Approximate values: calculated results with some random noise added.

The approximate HSE06 hybrid DFT prediction for the transition level ε(0/-) measured from the VBM of the Li–Li complex (Li(Zn)–Li(Zn)) in wurtzite zinc oxide (P63mc) is about 0.49 eV.
The transition level ε(3+/2+) measured from the VBM for P on In's site next to Se on P's site in zinc-blende InP (F-43m) (remark: at or just beyond a band edge in HSE06), according to approximate r2SCAN meta-GGA, is about -0.52 eV.
As for the Hf–Hf complex (Hf(Al)–Hf(Al)) in wurtzite aluminum nitride (P63mc), the transition level ε(0/-) measured from the VBM with approximate PBE0 comes out at 5.56 eV.
If approximate r2SCAN meta-GGA is used for the vacancy–Sn complex (Vac(Ga)–Sn(In)) in IGZO (InGaZnO4) (P2/m, an ordered alloy), the resulting transition level ε(-/2-) measured from the VBM is about 1.33 eV.
Going by approximate r2SCAN meta-GGA, the transition level ε(-/2-) measured from the VBM for the Mn–C complex (Mn(Ga)–C(N)) in wurtzite gallium nitride should be 2.7 eV.
Q: What is the approximate PBE0 transition level ε(2+/+) measured from the VBM for In on Hf's site next to Mg on Hf's site in monoclinic HfO2 (P21/c) (remark: the host may rearrange around In_Hf–Mg_Hf(+2); the host may rearrange around In_Hf–Mg_Hf(+1))? A: about 0.61 eV.
